A fitted model's guesses (not simulated directly).

We ran ML-HSE06 on a Cu vacancy in La<sub>3</sub>CuGeSe<sub>7</sub> (P6<sub>3</sub>, hexagonal) (remark: further charges may be stable) and found that its transition level above valence band (0/-1) is 0.18 eV.
We ran ML-HSE06 on a W vacancy in KInW<sub>3</sub>O<sub>8</sub> (P3m1, trigonal) (remark: further charges may be stable) and found that its transition level above valence band (0/-1) is 1.46 eV.
When Cd on Te's site in MgCd4Te5 (R3m) is calculated with ML-DD-RSH-CAM (remark: further charges may be stable), the transition level above valence band (0/-1) is 2.03 eV.
We ran ML-r2SCAN with HSE06 band edges on Li on Mg's site in SrMgF4 (Cmc21) (remark: further charges may be stable) and found that its transition level above valence band (0/-1) is 2.65 eV.
When interstitial Sb in LuSbO<sub>4</sub> (C2/c, monoclinic) is calculated with ML-HSE06 (remark: further charges may be stable), the transition level above valence band (0/-1) is 3.91 eV.
We ran ML-DD-RSH-CAM on As substituting for N in Mg<sub>2</sub>SnGeN<sub>4</sub> (Pmn2<sub>1</sub>, orthorhombic) (remark: further charges may be stable) and found that its transition level above valence band (0/-1) is 3.66 eV.
We ran ML-r2SCAN with HSE06 band edges on O substituting for F in Ba<sub>2</sub>Mg<sub>3</sub>F<sub>10</sub> (C2/m, monoclinic) (remark: further charges may be stable) and found that its transition level above valence band (0/-1) is 4.43 eV.
When O substituting for N in LiSi<sub>2</sub>N<sub>3</sub> (Cmc2<sub>1</sub>, orthorhombic) is calculated with ML-r2SCAN with HSE06 band edges (remark: further charges may be stable), the transition level above valence band (0/-1) is 4.87 eV.
When As substituting for Se in CdSe (F-43m, cubic) is calculated with ML-HSE06 (remark: further charges may be stable), the transition level above valence band (0/-1) is 0.73 eV.
When S on Ga's site in Ga4SnS7 (Pc) is calculated with ML-HSE06 (remark: further charges may be stable), the transition level above valence band (0/-1) is 1.13 eV.
When Zr substituting for H in Na<sub>2</sub>N<sub>2</sub>O<sub>3</sub>·H<sub>2</sub>O (Pbcm, orthorhombic) is calculated with ML-HSE06 (remark: further charges may be stable), the transition level above valence band (0/-1) is 3.97 eV.
When N substituting for Se in AgCdInSe<sub>3</sub> (Cm, monoclinic) is calculated with ML-DD-RSH-CAM (remark: further charges may be stable), the transition level above valence band (0/-1) is 0.17 eV.
When Si substituting for P in Li<sub>3</sub>P<sub>7</sub> (P2<sub>1</sub>2<sub>1</sub>2<sub>1</sub>, orthorhombic) is calculated with ML-HSE06 (remark: further charges may be stable), the transition level above valence band (0/-1) is 0.50 eV.
When As vacancy in Be3Ga2As6P2 (P222) is calculated with ML-HSE06 (remark: further charges may be stable), the transition level above valence band (0/-1) is 0.81 eV.
When Ni substituting for In in Ag<sub>2</sub>In<sub>2</sub>SeS<sub>3</sub> (C2, monoclinic) is calculated with ML-r2SCAN+rVV10 with HSE06 band edges (remark: further charges may be stable), the transition level above valence band (0/-1) is 0.71 eV.
We ran ML-DD-RSH-CAM on Mg substituting for In in Cu<sub>2</sub>InBSe<sub>4</sub> (I-4, tetragonal) (remark: further charges may be stable) and found that its transition level above valence band (0/-1) is 0.18 eV.